formula  space group  system  functional  remark  result
ScAs/3C-SiC(110) interface  -  -  ML-DFT (r2SCAN)  -  specific interface energy γ_i 2.58 J m-2
amorphous Sr63Si20Ta17 oxide  -  -  ML-DFT (r2SCAN)  a learned potential made the glass  formation energy -3.17 eV/atom
platinum nickel selenide (PtNi4Se8)  P2/m, No. 10  -  ML-DFT (r2SCAN)  -  compression modulus 69 GPa
zirconium aluminum carbide (Zr3Al3C)  Fd-3m, No. 227  -  ML-DFT-PBEsol  -  shear modulus 89 GPa
AsB3  Imma  (110) surface, from the bulk band edges  ML-DFT (r2SCAN)  -  ionization energy 5.40 eV
(11-20)-oriented YSb3Te6 surface  R3m, No. 160  -  ML-DFT (r2SCAN)  -  specific surface energy 0.45 J m-2
ZrO2 with a largely disordered Zr3Mg overlayer  -  -  ML-DFT (r2SCAN)  a learned potential made the glass; this method failed a lab check  effective work function 3.56 eV
α-CaF2(111)/monoclinic TaON(11-1) heterojunction  -  -  ML-r2SCAN+rVV10 with HSE06 band edges  -  band offset VBM(CaF2) − VBM(TaON) -3.74 eV
intermetallic Cr2Rh5Ru2  P-1, No. 2  -  ML-DFT (r2SCAN)  -  formation energy -0.04 eV/atom
CsAsSe2  Pbca, No. 61  F incorporated on the Se sublattice  ML-hybrid DFT (HSE06)  further charges may be stable  ε(0/-) − E_v 1.15 eV
BaCaZnTe3  Pmc21  -  ML-DFT (r2SCAN)  -  high-frequency dielectric constant ε_∞ (r2SCAN) 6.57
SrZnAsF  P4/nmm, No. 129  Ca incorporated on the Sr sublattice  ML-r2SCAN with HSE06 band edges  further charges may be stable  ε(+/0) − E_v 0.01 eV
non-crystalline Si54Se46 (at.%)  -  -  ML-r2SCAN with HSE06's shift  a learned potential made the glass; this method failed a lab check  estimated E_Tauc 1.89 eV
Cu(111) on LaScO3(100)  -  -  ML-r2SCAN+rVV10 with HSE06 band edges  -  electron Schottky barrier 2.44 eV
LiCa2PuN4  I4/mmm  -  ML-DFT (r2SCAN)  -  effective mass of holes 1.03 m_0
Ti3Pt5/Ge(001) interface  -  -  ML-r2SCAN with HSE06 band edges  this method failed a lab check  electron Schottky barrier 0.55 eV
(101)-oriented La5Ge3N surface  I4/mcm, No. 140  -  ML-DFT (r2SCAN)  -  adsorption energy E_ads of S at the r2SCAN level -3.50 eV
body-centered cubic Ta  -  isolated Ti impurity  ML-DFT (r2SCAN)  -  E_sol relative to the pure solute element 0.30 eV
La0.8Al0.2O2.3 on 4H-SiC  -  -  ML-r2SCAN with hybrid band edges  a learned potential made the glass; this method failed a lab check  band offset CBM(La0.8Al0.2O2.3) − CBM(4H-SiC) 0.80 eV
junction between β-Al0.25In0.5Ga1.25O3 and β-In0.5Ga1.5O3 (substrate: β-Al0.5Ga1.5O3(010))  -  -  an ML model of a dielectric-dependent hybrid with spin–orbit coupling  this method failed a lab check  band offset CBM(β-In0.5Ga1.5O3) − CBM(β-Al0.25In0.5Ga1.25O3) -0.20 eV
amorphous SiO2/HfO2 with an oxide layer of 75% Ba and 25% Ca  -  -  ML-DFT (r2SCAN)  a learned potential made the glass; this method failed a lab check; the HfO2 is largely crystalline  threshold voltage shift -1.278 V
non-crystalline SiO2–TeO2 (85 mol% SiO2, 15 mol% TeO2)  -  -  ML-r2SCAN+rVV10  a learned potential made the glass  formation energy -2.69 eV/atom
Nb11Fe3As2Pt  P321, No. 150  -  ML-DFT (r2SCAN)  -  ω_p 1.77 eV
amorphous SiO2/HfO2 with an oxide layer of 75% Ca and 25% Po  -  -  ML-DFT (r2SCAN)  a learned potential made the glass; this method failed a lab check; the HfO2 is largely crystalline  threshold voltage shift -0.982 V
BaLi2GeS4  I-42m  (100) surface  ML-DFT (r2SCAN)  -  specific surface energy 0.44 J m-2
HfSiO4 with a HfRh3 overlayer  -  -  ML-DFT (r2SCAN)  a learned potential made the glass; this method failed a lab check  effective work function 4.55 eV
Cu2FeO4  Imma  (100) surface  ML-r2SCAN+U+rVV10  -  specific surface energy 1.33 J m-2
(0001)-oriented MgPaSbO6 surface  P-31c, No. 163  from the bulk band edges  ML-DFT (r2SCAN)  -  ionization energy 7.65 eV
WSiSe4  Amm2, No. 38  Se-on-Si antisite, optimal growth conditions for forming the defect  ML-r2SCAN+rVV10 with HSE06 band edges  further charges may be stable  defect formation energy at mid-gap 1.99 eV
Tl3BSe3  P21/m, No. 11  -  ML-hybrid DFT (HSE06)  -  high-frequency dielectric constant 8.2
non-crystalline Si0.94La0.06O1.24N0.48  -  -  an ML model of a learned potential  -  density 2.79 g/cc
Lu2MgTaO5N  Pc  -  ML-hybrid DFT (HSE06)  -  estimated E_g 4.91 eV